Machine-learning estimates, not calculations

Within ML-predicted r2SCAN+rVV10, RbI(110) (Fm-3m) on top of CdF2(110) (Fm-3m) is found to have a separation work of 0.54 J/m².